a-SiO₂/a-HfO₂ (oxide layer: 75% Ga + 25% Na)
functional: ML-r2SCAN
remark: a learned potential made the glass; this method failed a lab check; the HfO2 is largely crystalline
Vth shift: -0.476 V

amorphous SiO2/HfO2 with an oxide layer of 75% Ti and 25% Tc
functional: ML-r2SCAN
remark: a learned potential made the glass; this method failed a lab check; the HfO2 is largely crystalline
Vth shift: -0.243 V

a-SiO₂/a-HfO₂ (oxide layer: 75% B + 25% Ag)
functional: ML-r2SCAN
remark: a learned potential made the glass; this method failed a lab check; the HfO2 is largely crystalline
Vth shift: -0.624 V

amorphous SiO2/HfO2 with an oxide layer of 50% Ag and 50% Tb
functional: ML-r2SCAN
remark: a learned potential made the glass; this method failed a lab check; the HfO2 is largely crystalline
Vth shift: -0.836 V

a-SiO₂/protactinium oxide/a-HfO₂ heterostructure
functional: ML-r2SCAN
remark: a learned potential made the glass; this method failed a lab check; the HfO2 is largely crystalline
Vth shift: -0.213 V

a-SiO₂/a-HfO₂ (oxide layer: 75% Yb + 25% Ge)
functional: ML-r2SCAN
remark: a learned potential made the glass; this method failed a lab check; the HfO2 is largely crystalline
Vth shift: -0.212 V

a-SiO₂/a-HfO₂ (oxide layer: 50% Ta + 50% Y)
functional: ML-r2SCAN
remark: a learned potential made the glass; this method failed a lab check; the HfO2 is largely crystalline
Vth shift: -0.194 V

amorphous SiO₂/HfO₂ stack with a layer of tungsten oxide at a cation areal density of 10.9×10¹⁴ cm⁻²
functional: ML-r2SCAN
remark: a learned potential made the glass; this method failed a lab check; the HfO2 is largely crystalline
Vth shift: -0.222 V

a-SiO₂/a-HfO₂ (oxide layer: 75% Pb + 25% Mo)
functional: ML-r2SCAN
remark: a learned potential made the glass; this method failed a lab check; the HfO2 is largely crystalline
Vth shift: -0.751 V

amorphous SiO2/HfO2 with an oxide layer of 75% Lu and 25% Po
functional: ML-r2SCAN
remark: a learned potential made the glass; this method failed a lab check; the HfO2 is largely crystalline
Vth shift: -0.614 V

amorphous SiO₂/HfO₂ with a mixed-oxide dipole layer (50% Nd, 50% Cs, 3.6×10¹⁴ cations/cm²)
functional: ML-r2SCAN
remark: a learned potential made the glass; this method failed a lab check; the HfO2 is largely crystalline
Vth shift: -1.276 V

a-SiO₂/a-HfO₂ (oxide layer: 75% Ta + 25% Ra)
functional: ML-r2SCAN
remark: a learned potential made the glass; this method failed a lab check; the HfO2 is largely crystalline
Vth shift: -0.555 V

a-SiO₂/a-HfO₂ (oxide layer: 75% Pr + 25% C)
functional: ML-r2SCAN
remark: a learned potential made the glass; this method failed a lab check; the HfO2 is largely crystalline
Vth shift: -0.564 V

a-SiO₂/a-HfO₂ (oxide layer: 75% B + 25% Y)
functional: ML-r2SCAN
remark: a learned potential made the glass; this method failed a lab check; the HfO2 is largely crystalline
Vth shift: -0.229 V

amorphous SiO₂/HfO₂ stack with a layer of bismuth oxide at a cation areal density of 10.9×10¹⁴ cm⁻²
functional: ML-r2SCAN
remark: a learned potential made the glass; this method failed a lab check; the HfO2 is largely crystalline
Vth shift: -0.719 V

a-SiO₂/a-HfO₂ (oxide layer: 75% Sn + 25% Al)
functional: ML-r2SCAN
remark: a learned potential made the glass; this method failed a lab check; the HfO2 is largely crystalline
Vth shift: 0.023 V

a-SiO₂/a-HfO₂ (oxide layer: 75% Dy + 25% Na)
functional: ML-r2SCAN
remark: a learned potential made the glass; this method failed a lab check; the HfO2 is largely crystalline
Vth shift: -0.805 V

a-SiO₂/a-HfO₂ (oxide layer: 75% Y + 25% Ge)
functional: ML-r2SCAN
remark: a learned potential made the glass; this method failed a lab check; the HfO2 is largely crystalline
Vth shift: -0.306 V

a-SiO₂/a-HfO₂ (oxide layer: 75% Ca + 25% Ba)
functional: ML-r2SCAN
remark: a learned potential made the glass; this method failed a lab check; the HfO2 is largely crystalline
Vth shift: -1.045 V

a-SiO₂/a-HfO₂ (oxide layer: 75% Al + 25% B)
functional: ML-r2SCAN
remark: a learned potential made the glass; this method failed a lab check; the HfO2 is largely crystalline
Vth shift: 0.136 V

amorphous SiO₂/HfO₂ with a mixed-oxide dipole layer (50% Sr, 50% Ce, 3.6×10¹⁴ cations/cm²)
functional: ML-r2SCAN
remark: a learned potential made the glass; this method failed a lab check; the HfO2 is largely crystalline
Vth shift: -0.727 V

a-SiO₂/tellurium oxide/a-HfO₂ heterostructure
functional: ML-r2SCAN
remark: a learned potential made the glass; this method failed a lab check; the HfO2 is largely crystalline
Vth shift: -0.913 V

a-SiO₂/a-HfO₂ (oxide layer: 75% Mo + 25% Pb)
functional: ML-r2SCAN
remark: a learned potential made the glass; this method failed a lab check; the HfO2 is largely crystalline
Vth shift: -0.473 V

amorphous SiO₂/HfO₂ with a mixed-oxide dipole layer (50% Ga, 50% Sc, 3.6×10¹⁴ cations/cm²)
functional: ML-r2SCAN
remark: a learned potential made the glass; this method failed a lab check; the HfO2 is largely crystalline
Vth shift: -0.034 V